# Predictions of a model fitted to DFT

When Ni (111) on a MoO2 (010) substrate is calculated with ML-r2SCAN+rVV10, the interface spacing is 1.4 Å.
When Ni (111) on a CoSi (110) substrate is calculated with ML-r2SCAN+rVV10, the interface spacing is 1.5 Å.
We ran ML-r2SCAN+rVV10 on Re (0001) on a ScB2 (10−11) substrate and found that its interface spacing is 1.8 Å.
We ran ML-r2SCAN+rVV10 on Re (0001) on a rutile-type SiO2 (110) substrate and found that its interface spacing is 2.0 Å.